## tetragonal Ag₄Ga₅ [I4/mmm, #139]
ML-r²SCAN results
plasma energy ħω_p: 7.31 eV

## AlAs (001) contacted by Pd₂Ga
ML-r²SCAN results
interfacial energy γ: 0.81 J/m^2

## monoclinic Tl₂SiO₃(110) surface [C2/c, #15]
ML-r²SCAN results
ionisation energy: 5.10 eV

## Fm-3m Ac(110) on I-42d AgInS2(110)
ML-r2SCAN+rVV10 results
remark: this method failed a lab check
work of separation per unit area: 2.49 J/m^2